Properties predicted by machine learning for materials that may not exist (not first-principles results).

a-(ZnO)0.642(Y2O3)0.136(La2O3)0.099(SiO2)0.123 by ML-r2SCAN (remark: a learned potential made the glass) => εs 15.9
Rh3CoY4 (space group Pm) by ML-r2SCAN => ΔHf -0.65 eV per atom